The (010) surface of Eu3Dy2Si3 in Fmm2 was studied in an ML model of the study of adsorption in HSE06+D4 (starting from r2SCAN's structures), where its nitrogen adsorption energy E_ads at the HSE06-D4 level equals -1.9 eV.
A (1 0 0)-oriented surface of YTa₆GaN₂ in C2/m was studied in ML-RPBE, where its adsorption energy of atomic carbon at the GGA-RPBE level equals 1.2 eV.
A (1 0 0)-oriented surface of Mg₂FeGe₆ in Cm was studied in ML-RPBE, where its DFT-RPBE OH adsorption energy equals -0.9 eV.
A (2 0 1)-oriented surface of Zr₃TaC₄ in Cmmm was studied in ML-RPBE, where its adsorption energy of atomic oxygen at the GGA-RPBE level equals 0.2 eV.
Within ML-RPBE, a (0001)-oriented surface of MnNi₄Sn₃ in R-3m is found to have an adsorption energy of atomic hydrogen at the GGA-RPBE level of -0.1 eV.
A (1 0 1)-oriented surface of Co₂ZnH₂ in I4/mmm was studied in ML-RPBE, where its adsorption energy of atomic hydrogen at the GGA-RPBE level equals -0.1 eV.
A (10-14)-oriented surface of ruthenium monoboride in R-3m was studied in ML-r²SCAN, where its H adsorption energy (r2SCAN) equals -0.6 eV.
Within ML-RPBE, the (021) surface of ZrIr3 in Pmmn is found to have an adsorption energy of atomic oxygen at the GGA-RPBE level of -0.5 eV.
A (1 3 0)-oriented surface of ScPt₂Si in Cmcm was studied in ML-RPBE, where its adsorption energy of atomic oxygen at the GGA-RPBE level equals -1.3 eV.
Within ML-RPBE, a (10-13)-oriented surface of CePdP in P6₃/mmc is found to have an adsorption energy of atomic oxygen at the GGA-RPBE level of -2.4 eV.
Within ML-r²SCAN, a (1 1 0)-oriented surface of AGS in P4₂/mbc is found to have an O adsorption energy (r2SCAN) of 2.0 eV.
Within ML-RPBE, a (0 0 1)-oriented surface of Sc₂CoGe₂ in C2/m is found to have a DFT-RPBE HCOO adsorption energy of -2.7 eV.
A (11-23)-oriented surface of YRh₂Pt in R-3m was studied in ML-r²SCAN, where its E_ads of CO (r2SCAN) equals -2.7 eV.
A (0 1 0)-oriented surface of hafnium dioxide in Cmcm was studied in an ML model of the study of adsorption in HSE06 (starting from r2SCAN's structures), where its E_ad of F using HSE06 equals 1.7 eV.
The (001) surface of CoTaO4 in C2/m was studied in ML-RPBE, where its DFT-RPBE CO adsorption energy equals -0.8 eV.
A (1 1 2)-oriented surface of LaMo₂Sn₄ in I4/mmm was studied in an ML model of the study of adsorption in HSE06+D4 (starting from r2SCAN's structures), where its hydrogen adsorption energy E_ads at the HSE06-D4 level equals -0.8 eV.
A (1 1 2)-oriented surface of CaCdSe₂ in P-4m2 was studied in an ML model of the study of adsorption in HSE06+D4 (starting from r2SCAN+rVV10's structures), where its CO adsorption energy (HSE06+D4) equals -0.4 eV.
The (0001) surface of Ba3Bi2InO9 in P-3m1 was studied in an ML model of the study of adsorption in HSE06+D4 (starting from r2SCAN's structures), where its hydrogen adsorption energy E_ads at the HSE06-D4 level equals -1.6 eV.
Within ML-RPBE, a (01-12)-oriented surface of elemental mercury in R-3m is found to have a DFT-RPBE CO adsorption energy of 0.2 eV.
The (0001) surface of Ni6Cd2TlTe2 in R-3m was studied in ML-RPBE, where its adsorption energy of atomic hydrogen at the GGA-RPBE level equals 0.2 eV.
Within an ML model of the study of adsorption in HSE06 (starting from r2SCAN's structures), a (1 1 0)-oriented surface of barium disilicate in Cmce is found to have an E_ad of H using HSE06 of 1.5 eV.
Within ML-r²SCAN, a (1 1 0)-oriented surface of Sc₃ZnGa₂Pt₄Au₂ in Fm-3m is found to have an E_ads of NH₃ (r2SCAN) of -1.1 eV.
Within an ML model of the study of adsorption in HSE06+D4 (starting from r2SCAN's structures), the (101) surface of CuMnTe2 in P-4m2 is found to have a hydrogen adsorption energy E_ads at the HSE06-D4 level of 0.1 eV.
Within ML-RPBE, a (1 3 0)-oriented surface of Hf₃GeN in Cmcm is found to have a DFT-RPBE COOH adsorption energy of -2.2 eV.